Every entry in this file is a machine-learned estimate of what the listed functional would return, not a calculated or measured result. Some random noise has been added.

Q: What is the surrogate r2SCAN bulk-to-interface transfer energy (dopant energy at the best interface site minus that in the semiconductor) for the Ni2Ge/Si(110) heterointerface hosting the Be_Si substitutional defect (remark: an idealized interface)? A: -1.0 eV.
The value we adopt for the surrogate r2SCAN minimum segregation energy (interface minus semiconductor interior, at the most favourable site) of interstitial Zr at the Ta5Si3/Si(111) interface (remark: an idealized interface) is -1.77 eV.
For the segregation energy (final minus initial energy as the dopant leaves the semiconductor interior for the best interface site) of an interstitial Fe atom at the junction of HfH2 and Si(111) (remark: an idealized interface), surrogate r2SCAN yields -1.7 eV.
Surrogate r2SCAN dopant segregation energy for In on the Si sublattice at the interface of amorphous Hf0.5Zr0.5O1.45N0.36 on Si(001) (remark: an idealized interface; a learned potential made the glass): -0.5 eV.
For reference, the surrogate r2SCAN interface segregation energy for the vanadium interstitial at the interface of Si(001) with an overlayer of LaGa2 (remark: an idealized interface) is -1.48 eV.
For the LaSi2/SiGe(110) heterointerface hosting C on the Si sublattice (remark: an idealized interface), the surrogate r2SCAN best-site segregation energy (interface minus semiconductor interior) is -0.8 eV.
The segregation energy that surrogate r2SCAN assigns to one O atom in an interstitial position at an interface site in the amorphous Hf2La2O7/Si(001) stack (remark: an idealized interface; a learned potential made the glass) is -1.38 eV.
The surrogate r2SCAN data give the segregation energy per dopant atom for one In atom in place of a host Si atom at the boundary between Si(001) and a film of Ta2Si (remark: an idealized interface) as about -1.1 eV.
With exchange and correlation described by surrogate r2SCAN, the dopant segregation energy for one C atom in an interstitial position where HfGe meets Si(001) (remark: an idealized interface) is about -2.6 eV.
The surrogate r2SCAN data give the best-site segregation energy (interface minus semiconductor interior) for Na at an interstitial site in the interfacial region of YGe (CrB type)/SiGe(001) (remark: an idealized interface) as about -0.96 eV.
For the solute segregation energy (energy with the dopant at its preferred interface site less that with it in the semiconductor) of the Ga (α-gallium)/Si(111) interface with the Mn interstitial (remark: an idealized interface), surrogate r2SCAN yields -1.6 eV.
The surrogate r2SCAN result for the dopant segregation energy of interstitial Nb placed at the PdSn3 (relaxed from COD 1536193)-on-Si(110) interface (remark: an idealized interface) is -1.6 eV.
